Estimates, from a fitted model

Columns: ML-estimated polycrystalline bulk modulus [GPa]; ML-estimated linear expansion coefficient [10⁻⁶/K]; ML-estimated Debye temperature Θ_D [K]; ML-estimated modulus of elasticity [GPa]; ML-estimated volume per atom V₀ [Å³]
Mn₀.₉₄Cd₀.₀₆Br₂: 21.0 23.1 165 26 27.4
Y₅SiSe₄: 76 12.4 303 110 23.7
tetragonal AlCs₂O₂ (I4/mmm, #139): 35.3 21.1 204 43 23.2
Sr₂MgSbN: 56 12.8 317 100 24.3
Ba₀.₄₂Ni₄Sb₁₀Sn₂: 79 13.3 254 110 23.1
CoB₂: 255 8.8 801 340 7.46
Ca3Se2O7: 54 17.9 361 72 14.81
Fe₀.₄₃Ga₁.₅₇O₃: 200 7.5 569 220 10.50
Zr₂.₈₆Cl₃.₅₂O₀.₄₈: 48.3 17.4 263 64 21.9
Ho₁.₆La₀.₄Si₄N₆C: 163 4.3 628 260 11.86
PdCl: 35.2 24.6 171 31 20.4
tetragonal O₄SnZr (I4₁/a, #88): 201 5.5 520 210 11.51
Li₂Cd₃(TeO₃)₄: 41.7 16.8 248 52 15.07
Os₂Te₃: 101 9.4 234 130 22.0
Zr₂GeC: 167 8.1 471 230 16.06
Bi₂Te₁.₇₅S₀.₃₅₇Se₀.₈₃₃: 39.8 15.2 166 49 31.4
Co5Pt8: 239 13.2 308 250 13.64
Dy₂Sn₂Se₇: 51 12.5 207 61 25.5
ErZnPO₀.₉₇F₀.₀₃: 112 10.6 363 150 16.33
K₃LuF₆: 36.0 25.5 287 45 18.32
K4O6SrTe: 55 22.0 342 71 16.85
Na₃Cd₃Fe₂Ni₆F₂₅: 84 16.5 376 80 12.11
SnBi₂: 41.1 17.9 136 41 31.7
Nb₂InN: 179 9.0 368 220 15.11
Ca3Yb2Ce2Al6Se18: 42.8 11.5 228 56 25.5
SeRhGe: 135 9.4 385 190 17.49
NdZn₃N₃: 136 10.5 451 200 12.88
Ba₀.₄₂Ni₄Zn₁₁.₂₅Si₀.₇₅: 108 16.5 342 130 14.31
ZnSn₂N₂: 68 11.9 300 100 16.40
SbNO: 27.8 11.7 232 45 17.89
monoclinic NaYSi₂O₆ (C2/c, #15): 95 9.0 558 130 12.44
Yb₂TeO₂: 92 14.9 252 100 18.32